{"compound": "tetragonal Tc5Ge2As5", "space_group": "P-4n2", "method": "ML-r2SCAN+rVV10", "reflectivity at 550 nm [%]": 48.7}
{"compound": "SrNiZn2", "space_group": "Cmcm", "method": "ML-r²SCAN", "stiffness matrix element C66 [GPa]": 18.9}